# Predictions of a model fitted to DFT for real and hypothetical materials (not simulated directly)

Compound, Space group, Case, Method, Remark, Result
tetragonal ScB (scandium monoboride), "I41/amd, No. 141", (101) facet, ML-DFT-r2SCAN, -, work function Φ 2.75 eV
In0.8125Al0.1875As0.625P0.375/InP on GaAs(001), -, -, ML-HSE06 + SOC, this method failed a lab check, barrier height for holes going from the first layer to the second layer 0.28 eV